{"compound": "bilayer MoCrSO6", "method": "ML-r²SCAN+rVV10", "remark": "this method failed a lab check", "energy per unit area required to separate the layers [J/m²]": 0.43}
{"compound": "tetragonal TaN (tantalum nitride)", "space_group": "I4/mmm", "system": "(112) slab", "method": "ML-DFT (PBEsol)", "surface energy [J/m²]": 1.7}
{"compound": "monoclinic Sc5SeS5", "space_group": "C2/m", "system": "S–Se exchange defect, charge: 0", "method": "ML-r2SCAN meta-GGA", "close anti-site pair energy [eV]": -0.2}
{"compound": "CdS(0001) covered by Sb", "method": "ML-r2SCAN meta-GGA", "specific interface energy γ_i [J/m²]": 0.5}
{"compound": "a-Bi2O3-SiO2 (38.9 mol% Bi2O3, balance SiO2)", "method": "ML-r²SCAN+rVV10", "remark": "a learned potential made the glass", "mass density (ρ) [g/cm^3]": 6.3}
{"compound": "Zr2AlSi3", "space_group": "Amm2", "system": "(013) surface", "method": "ML-r2SCAN meta-GGA", "surface energy [J/m²]": 1.7}
{"compound": "monoclinic potassium hexafluoroyttrate", "method": "ML-HSE06 hybrid DFT", "estimated E_g [eV]": 8.9}
{"compound": "Ba14Fe3Si7Ir7PtRh7", "space_group": "P4/nmm", "method": "ML-r2SCAN meta-GGA", "estimated E_g [eV]": 0.0}